Surrogate-model predictions

According to surrogate r2SCAN+rVV10, Fe2P-type Pd$_2$Si(10$\bar{1}$0)/orthorhombic CuTe(001) has a work of separation of 0.9 J/m².
At the surrogate r2SCAN+rVV10 level, hexagonal Be(0001)/orthorhombic ZnSb(010) (remark: this method failed a lab check: work of separation) shows a work of separation of 1.4 J/m².
According to surrogate r2SCAN+rVV10, trigonal SrZn$_2$P$_2$(0001)/trigonal La$_2$O$_3$(01$\bar{1}$1) has a work of separation of 1.1 J/m².
According to surrogate r2SCAN+rVV10, orthorhombic V$_3$B$_4$(110)/hexagonal VP(10$\bar{1}$0) has a work of separation of 3.1 J/m².